Learned estimates of DFT results for real and hypothetical materials (not first-principles results).

ML-r²SCAN+U gives cubic Mn$_{7}$NaO$_{12}$ an unscreened plasma frequency of 2.80 eV. an ML model of the study of adsorption in HSE06+D4 (starting from r²SCAN's structures) gives Al$_{2}$AgPN$_{4}$(110) (space group No. 31) a ΔE$_{ads}$ of O (HSE06-D4) of 1.65 eV. ML-r²SCAN+rVV10 predicts that amorphous silicon bismuth oxide (Bi/(Si+Bi) = 0.18) (remark: a learned potential made the glass) has a gravimetric density of 3.39 g/cc. ML-DFT-r2SCAN gives Fe$_{6}$V$_{2}$Ti(10$\bar{1}$1) (space group No. 162) a vacuum work function of 3.96 eV. ML-r²SCAN, quasi-harmonic to first order predicts that V$_{2}$TaNa$_{2}$RbSb$_{6}$ (space group No. 1) has a r2SCAN-calculated average linear thermal expansivity at room temperature of 21.4 ppm/°C. ML-r²SCAN with HSE06 band edges gives an O vacancy (VO) in AlInZnO$_{4}$ (space group No. 10) (under the most favorable growth conditions for the defect) (remark: further charges may be stable) a formation energy for E$_{F}$ in the middle of the band gap of 0.57 eV. ML-DD-RSH-CAM gives substitutional F on the O site (F$_{\mathrm{O}}$) in V$_{2}$O$_{11}$Se$_{2}$ (space group No. 15) (remark: further charges may be stable) a (0/+1) level relative to the valence band maximum of 2.13 eV. an ML model of the study of adsorption in HSE06 (starting from r²SCAN's structures) gives Pt$_{5}$Rh$_{4}$(301) (space group No. 139) a S adsorption energy (HSE06) of -2.08 eV.